{"compound": "Al1 Mg3 Sr1", "space_group": "P2₁/m", "method": "ML-r2SCAN", "imaginary part of the interband dielectric function at 1.5 eV": 31.5}
{"compound": "Ge3 La62 Mg2 Sm1 V2", "space_group": "Pmm2", "method": "ML-r2SCAN", "imaginary part of the interband dielectric function at 1.5 eV": 33.5}
{"compound": "Ag5 Zn4 Zr2", "space_group": "Fmmm", "method": "ML-r2SCAN", "imaginary part of the interband dielectric function at 1.5 eV": 27.3}
{"compound": "Fe2Mg7", "space_group": "Cmcm", "method": "ML-r2SCAN", "imaginary part of the interband dielectric function at 1.5 eV": 30.1}
{"compound": "BaCaP", "space_group": "Pmmn", "method": "ML-r2SCAN+rVV10", "imaginary part of the interband dielectric function at 1.5 eV": 2.91}
{"compound": "Ag2 C1 In6 O1", "space_group": "Fm3̄m", "method": "ML-r2SCAN", "imaginary part of the interband dielectric function at 1.5 eV": 28.3}
{"compound": "Ge1 Pd6 Sr2", "space_group": "C2/m", "method": "ML-r2SCAN", "imaginary part of the interband dielectric function at 1.5 eV": 22.1}
{"compound": "Au4 Ru2 Y1 Zn1", "space_group": "R3̄m", "method": "ML-r2SCAN", "imaginary part of the interband dielectric function at 1.5 eV": 30.5}